# Estimates from a network trained on simulations for possibly hypothetical materials (not calculations)

According to ML-DFT-r2SCAN, Hf4Ta3Cu3Ni2 (space group No. 137) has an ω_p,max of 3.49 eV. At the ML-DFT-r2SCAN level, CoMgO2 (space group No. 141) shows a B/G of 1.69. At the ML-DFT-r2SCAN level, Ru2Rh5In (space group No. 123) shows a site magnetic moment (max.) of 0.64 Bohr magnetons. According to ML-r²SCAN+U, Zn3Se4O10Cl2 (space group C2/m) has a lattice vibrational free energy at 600 K of -81 meV atom⁻¹. At the ML-r²SCAN+rVV10 shifted to the HSE06 gap level, Sr2Ca2Bi2O (space group No. 139) shows a refractive index at a wavelength of 589 nm of 3.36. At the ML-DFT-r2SCAN level, MgPd2Au (space group No. 65) shows an imaginary part of the interband dielectric function at 3 eV of 10.3. At the ML-DFT-r2SCAN level, CuGe2O5 (space group No. 5) shows an energy gain of the FM state over the most stable alternative spin configuration of -4 meV per magnetic atom. According to ML-r²SCAN+rVV10, the tetragonal BaTiO3(110)/orthorhombic ScAlN2(100) [wurtzite (11-20)] interface has a dipole potential step across the interface of -0.76 eV.